# Predictions of a model fitted to DFT (not calculations)

With ML-HSE06 + SOC, we obtain for In0.6875Al0.3125As/In0.5625Ga0.4375As0.875P0.125 on InP(001) (remark: this method failed a lab check) an Ev(In0.6875Al0.3125As) - Ev(In0.5625Ga0.4375As0.875P0.125) of -0.07 eV.

Calculations on W0.56Al0.44O2.34 glass with ML-r²SCAN (remark: a learned potential made the glass) yield a static relative permittivity of 7.9.

Calculations on SrZrO3(001) (Pnma)/NaHF2(01-12) (R-3m) with ML-r2SCAN+rVV10 with HSE06 band edges yield an Ev(SrZrO3) - Ev(NaHF2) of 3.84 eV.

Calculations on Lu3Cu4Si2Rh10Au3 (No. 160) with ML-r²SCAN yield an estimated bandgap of 0.00 eV.